Estimates from a network trained on simulations for materials that may not exist (not simulated directly)

cubic AlP(111)A/trigonal PbSb2O6(11-20) / ML-r2SCAN+rVV10 with HSE06 band edges / valence band offset Ev(AlP) − Ev(PbSb2O6) 1.1 eV
rhombohedral BiAlO3(11-20)/orthorhombic BaTiO3(100) / ML-r2SCAN+rVV10 with HSE06 band edges / valence band offset Ev(BiAlO3) − Ev(BaTiO3) 0.1 eV
tetragonal HfSiO4(110)/tetragonal ZnGeP2(110) / ML-r2SCAN+rVV10 with HSE06 band edges / valence band offset Ev(HfSiO4) − Ev(ZnGeP2) -4.0 eV
P-31m BaSb2O6(10-12) on Fm-3m BaTe(100) / ML-r2SCAN+rVV10 with HSE06 band edges / valence band offset Ev(BaSb2O6) − Ev(BaTe) -3.1 eV
orthorhombic GeAsSe(001)/orthorhombic KAs(001) / ML-r2SCAN+rVV10 with HSE06 band edges / valence band offset Ev(GeAsSe) − Ev(KAs) -1.6 eV
P21/m HfS3(001) on R-3m RbLuSe2(10-14) / ML-r2SCAN+rVV10 with HSE06 band edges / valence band offset Ev(HfS3) − Ev(RbLuSe2) -1.6 eV
trigonal Ge2Sb2Te5(0001)/cubic KCl(100) / ML-r2SCAN+rVV10 with HSE06 band edges / valence band offset Ev(Ge2Sb2Te5) − Ev(KCl) 2.7 eV
R-3m KHoS2(10-11) on Ia-3 La2O3(110) / ML-r2SCAN+rVV10 with HSE06 band edges (remark: 4f levels left out) / valence band offset Ev(KHoS2) − Ev(La2O3) 0.9 eV
I-4 ZnIn2Se4(100) on P42/mnm TiO2(100) / ML-r2SCAN+rVV10 with HSE06 band edges / valence band offset Ev(ZnIn2Se4) − Ev(TiO2) 1.8 eV
orthorhombic RuAl2(001)/orthorhombic LaGaO3(100) / ML-r2SCAN+rVV10 with HSE06 band edges / valence band offset Ev(RuAl2) − Ev(LaGaO3) 4.1 eV
hexagonal CuAlO2(10-10)/tetragonal SnO2(110) / ML-r2SCAN+rVV10 with HSE06 band edges / valence band offset Ev(CuAlO2) − Ev(SnO2) 2.3 eV
monoclinic ScNbO4(010)/trigonal MgO2H2(0001) / ML-r2SCAN+rVV10 with HSE06 band edges / valence band offset Ev(ScNbO4) − Ev(MgO2H2) -0.2 eV